ML estimates for real and hypothetical materials (not first-principles results).

Dy2Rh12As7 in P-3, (3-2-11) surface | ML-r2SCAN | O adsorption energy (r2SCAN) -0.32 eV
Li2NiGe in F-43m, #216, (1 1 1) facet | an ML model of the study of adsorption in HSE06 (starting from r2SCAN's structures) | HSE06 adsorption energy of H -0.49 eV
Sr3Mg4In4 in Immm, #71, (1 2 1) facet | an ML model of the study of adsorption in HSE06 (starting from r2SCAN+rVV10's structures) | HSE06 adsorption energy of S -2.14 eV
Pd2CuIn in I4/mmm, (001) surface | an ML model of the study of adsorption in HSE06 (starting from r2SCAN+rVV10's structures) | HSE06 adsorption energy of S -1.20 eV